| crystal | symmetry | system | theory | remark | result |
|---|---|---|---|---|---|
| amorphous Co0.69B0.17Ni0.14 | - | - | ML-DFT (r2SCAN) | a learned potential made the glass | formation energy E_f 0.05 eV atom⁻¹ |
| Rb3Mo2Br9(0001) surface | P63/mmc, hexagonal | from the bulk band edges | ML-r2SCAN+rVV10 | - | IP 5.83 eV |
| RaNa7CdF15 | C2, monoclinic | - | ML-hybrid DFT (HSE06) | - | clamped-ion dielectric permittivity ε(∞) 2.24 |
| Pm-3m KMgF3(100)/P-4m2 InGaAs2(001) [zincblende (100)] | - | - | ML-r2SCAN+rVV10 with HSE06 band edges | - | hole barrier from the film into the substrate -5.22 eV |
| P63/mcm Zr5Ge3(0001)/I-43d Y2C3(100) | - | - | ML-r2SCAN+rVV10 | this method failed a lab check | work per unit area to separate the interface into two free surfaces 2.56 J m-2 |
| amorphous Zn54Sb29Ga17 oxide | - | - | ML-r2SCAN+rVV10 | a learned potential made the glass | dens. 5.78 g/cm3 |
| Fm-3m ZrC(100) on Fm-3m SrSe(100) | - | - | ML-r2SCAN+rVV10 with HSE06 band edges | this method failed a lab check | barrier height Φ_Bn 1.53 eV |
| KAgBiCl6(011) surface | C2, monoclinic | from the bulk band edges | ML-r2SCAN+rVV10 | - | IP 6.95 eV |
| TaNiAl | F-43m | W on Ta's site | ML-hybrid DFT (HSE06) | further charges may be stable | (0/+1) charge transition level above the VBM 0.49 eV |
| CuTi on a ZrO2 substrate, with 2 interfacial O atoms per nm² | - | - | ML-DFT (r2SCAN) | a learned potential made the glass | ideal work of separation with unrelaxed surfaces 3.97 J m-2 |
| BaN2 | C2/c, monoclinic | vacancy-mediated N self-diffusion, path: the easiest | ML-r2SCAN on a learned potential's paths | - | diffusion energy barrier 1.12 eV |
| CaZn2Sb2 | P-3m1, trigonal | La replacing Ca (La_Ca) | ML-hybrid DFT (HSE06) | further charges may be stable | (0/+1) charge transition level above the VBM 0.44 eV |